ML estimates for materials that may not exist

formula & space group & case & theory & result \\
\hline
K3InPo3 & P21/c & - & ML-DD-r2SCANH with spin-orbit coupling & predicted band gap 2.10 eV \\
Pd4SnSb3 & Imm2 & Sn migration by the interstitial mechanism, path: the easiest & ML-r2SCAN on a learned potential's paths & migration barrier 0.46 eV \\